Values estimated by a neural network for materials that may not exist (not simulated directly):

With ML-r2SCAN meta-GGA, we obtain for SiAsCl in P63, hexagonal a D_calc of 2.78 g/cm^3.

With ML-r²SCAN+rVV10, we obtain for SbAsSe3 in P3m1, trigonal a D_calc of 5.69 g/cm^3.

With ML-r²SCAN+rVV10, we obtain for Lu2Zr3SnO9 in P21/c a D_calc of 7.20 g/cm^3.

With ML-r²SCAN+rVV10, we obtain for Sr8Al5Ge10 in R-3m, rhombohedral a D_calc of 4.45 g/cm^3.

With ML-HSE06+D3, we obtain for CaSb in Cmcm, orthorhombic a D_calc of 4.59 g/cm^3.

With ML-r2SCAN meta-GGA, we obtain for Ru4CuAl5 in P-3c1, trigonal a D_calc of 7.54 g/cm^3.

With ML-r²SCAN+rVV10, we obtain for Ga3Bi2Sb2As6 in P-3m1, trigonal a D_calc of 6.27 g/cm^3.

With ML-r2SCAN meta-GGA, we obtain for ZnCd2Se3 in Imm2 a D_calc of 5.49 g/cm^3.

With ML-r2SCAN meta-GGA, we obtain for La2YPt6B in R-3m, rhombohedral a D_calc of 13.2 g/cm^3.

With ML-r2SCAN meta-GGA, we obtain for SnMo3S8 in P63mc, hexagonal a D_calc of 4.66 g/cm^3.

Calculations on HoGe3Sn2 in P2/m, monoclinic with ML-r2SCAN meta-GGA yield a D_calc of 7.00 g/cm^3.

With ML-r2SCAN meta-GGA, we obtain for ZnInGaGeP4 in Cc a D_calc of 4.34 g/cm^3.